# Learned estimates of DFT results for possibly hypothetical materials

With ML-DFT (r2SCAN), we obtain for a (321)-oriented TaRu4Ga3 surface (Im-3m) a surface energy of 2.51 J/m².

With ML-DFT (r2SCAN), we obtain for ordered Ge1.5Si1.5Ni (Cmcm) (remark: without LO-TO splitting) a highest zone-center phonon of 406 cm⁻¹.

With ML-r²SCAN+rVV10, we obtain for amorphous Si7Sb93 (remark: a learned potential made the glass) a formation energy of 0.11 eV/atom.

Calculations on the In(001)/single-layer InSe junction with ML-r²SCAN+rVV10 yield a unrelaxed work of separation of 0.32 J/m².